Machine-learning estimates, not calculations

monoclinic HfO₂, (Re_Hf + Sc_Hf) complex
functional: ML-DFT-HSE06
remark: shallow levels aren't counted
transition level above valence band (+2/+1): 2.11 eV

alpha-quartz SiO₂, (Ba_Si + Kᵢ) complex
functional: surrogate DFT-HSE06
remark: shallow levels aren't counted
transition level above valence band (+1/0): 1.91 eV

zinc-blende GaAs [F4̄3m], (P_Ga + Coᵢ) complex
functional: ML-DFT-HSE06
remark: shallow levels aren't counted
transition level above valence band (+3/+1): 0.24 eV